A fitted model's guesses for possibly hypothetical materials (not first-principles results)

With ML-r²SCAN+rVV10, we obtain for cubic C(110) with a rhombohedral PtTe(0001) overlayer (remark: this method failed a lab check) a work of separation of 1.18 J/m².

Calculations on Al in dilute solid solution in face-centered cubic Pt with ML-r²SCAN yield a heat of solution ΔH_sol from the pure element of -2.96 eV.

With ML-r²SCAN, we obtain for Rb2CuVO4 (P4/nmm) a r2SCAN electronic dielectric constant of 3.32.

Calculations on Li2Ag4Sn3Se6S3 (Cm) with ML-G0W0 with spin-orbit coupling yield an estimated band gap E_g of 1.26 eV.

With ML-r²SCAN+rVV10, we obtain for the SnLu2Te4 bilayer (remark: this method failed a lab check) a work of separation of 0.298 J/m².

With ML-r²SCAN, we obtain for Ag4Cd2Co3 (Amm2) a bulk modulus B_0 of 108 GPa.

With ML-r²SCAN, we obtain for Lu2InGe3Au4 (P3m1) an electron-phonon resistivity at 300 K of 40.6 uOhm cm.

With ML-r²SCAN, we obtain for La3ScO6 (R-3) a r2SCAN electronic dielectric constant of 4.08.

With ML-r²SCAN, we obtain for Pb2ThHfS6 (P21/c) (temperature: 300) a direction-averaged phonon thermal conductivity of the isotopically pure crystal at room temperature from the Boltzmann transport equation with r2SCAN of 0.78 W/mK.

Calculations on the PbSi3/amorphous HfSiO4 interface, with 7 O/nm² at the interface with ML-r²SCAN (remark: a learned potential made the glass) yield an unrelaxed work of separation of 1.66 J/m².

Calculations on Co2PtGa3 (P4/mmm) with ML-r²SCAN yield a Drude plasma frequency of 5.21 eV.

With ML-r²SCAN, we obtain for a neutral Pd vacancy defect in Pd5InO (P4/mmm) (Pd-rich) a ΔE_f of 0.68 eV.

With ML-HSE, we obtain for the (0001) facet of TlNiF6 (R-3) (from the bulk band edges) a VBM depth below vacuum of 10.96 eV.

With ML-r²SCAN+rVV10, we obtain for the (001) surface of LaInSb2 (Pnma) a workfunction of 4.27 eV.

With ML-r²SCAN+rVV10, we obtain for the interface between Ca(001) and ScN(001) (rock salt type) (remark: this method failed a lab check) a work of separation of 0.86 J/m².

Calculations on Sr2O(CN2) (Ibam) with ML-r²SCAN yield an ε(0) of 11.0.

With ML-RPBE, we obtain for the (110) facet of Pt2AgIn2 (P4/mbm) a workfunction of 4.16 eV.

Calculations on CuAuS (Cmcm) with ML-r²SCAN yield an ε(0) of 11.3.

Calculations on Hf4NiRu3 (P4/mmm) with ML-r²SCAN yield a heat of formation of -0.72 eV atom⁻¹.

With ML-r²SCAN, we obtain for LaAu3C3 (P-1) a shear modulus μ of 31.2 GPa.

With ML-r²SCAN+rVV10, we obtain for orthorhombic SrGd2O4(101) with a cubic ZrOS(110) overlayer (remark: this method failed a lab check) a work of separation of 1.51 J/m².

Calculations on SrAgAs (P63/mmc) (for T = 300 K) with ML-r²SCAN yield a phonon thermal conductivity of the isotopically pure crystal of 2.46 W/mK.

Calculations on a Hf2Ga3 contact to ZnO(000-1) with ML-r²SCAN with HSE06 band edges (remark: this method failed a lab check) yield a Schottky barrier Φ_n of 0.12 eV.

With ML-r²SCAN with HSE06's shift, we obtain for amorphous germanium-tellurium-selenium (13 at.% Ge, 79 at.% Te and 8 at.% Se) (remark: a learned potential made the glass; this method failed a lab check) an estimated Tauc gap of 0.62 eV.

Calculations on Fr2Cs2FeSnTe6 (C2/m) with ML-r²SCAN+rVV10 (remark: without LO-TO splitting) yield a highest-frequency Γ mode without LO–TO splitting of 236 cm-1.

With ML-r²SCAN+rVV10, we obtain for orthorhombic AlGaN2(100) [wurtzite (11-20)] with an orthorhombic Pd2B(110) overlayer (remark: this method failed a lab check) a work of separation of 1.80 J/m².

Calculations on β-Ga2O3/β-(AlxGa1−x)2O3 (x = 0.125) on a (001) β-Al1.25Ga0.75O3 substrate with an ML model of a dielectric-dependent hybrid+SOC (remark: this method failed a lab check) yield a CBM of the second layer relative to the first layer of 0.22 eV.

Calculations on the (001) facet of SrNiGaGe2 (I-4m2) with ML-RPBE yield a RPBE ΔE_ads(*N) of 0.54 eV.

With ML-r²SCAN, we obtain for padmaite (BiPdSe) an electron-phonon resistivity at 300 K of 48 uOhm cm.

With ML-r²SCAN, we obtain for BaS4O13 (C2/c) an electronic contribution to the dielectric constant of 2.38.

Calculations on CaZr4(AsO4)6 (R-3) with ML-HSE yield an electronic contribution to the dielectric constant of 2.86.

Calculations on the W3Mg/amorphous ZrO2 interface with ML-r²SCAN (remark: a learned potential made the glass; this method failed a lab check) yield an effective metal work function of 3.62 eV.